# Predictions of a model fitted to DFT for real and hypothetical materials

GeHfS4 (space group I-4), Al substitutional on Hf (AlHf); ML-r2SCAN with HSE06 band edges (remark: further charges may be stable); ε(0/−1) − Ev 0.85 eV
a-Se73Ga27; ML-r2SCAN+rVV10 (remark: a learned potential made the glass); elastic modulus 22.5 GPa
Y8Hf3SeS4 (space group R-3m); ML-r2SCAN; plasma frequency ωp 2.02 eV
a-Se47Ga44Mg9; ML-r2SCAN+rVV10 (remark: a learned potential made the glass); elastic modulus 48.7 GPa
TmAsO4 (space group Cmmm), at T = 300 K; ML-r2SCAN; phonon thermal conductivity of the isotopically pure crystal 15.9 W/(m K)
CuPtTe4 (space group C2/c); ML-r2SCAN+rVV10; plasma frequency ωp 3.02 eV
cuprite Cu2O (110) covered by monoclinic PrCuS2 (001); ML-r2SCAN+rVV10 with HSE06 band edges (remark: 4f levels left out); ΔEv (film relative to the substrate) -0.20 eV
Rb3ReO5 (space group P2/c); ML-GW (G0W0@r2SCAN); estimated E_gap 5.08 eV
La5TaN6 (space group C2/m), neutral N-site vacancy (VN), N-rich chemical potentials; ML-r2SCAN; E_f 3.24 eV
BaLaN (space group P42/mmc); ML-PBEsol; shear modulus μ 14.0 GPa
C12H14ClN4O7Re (space group P-1); ML-r2SCAN+rVV10; CBM effective mass 11.7 m_0
Bi5W24 (space group I-43m); ML-r2SCAN; estimated E_gap 0.00 eV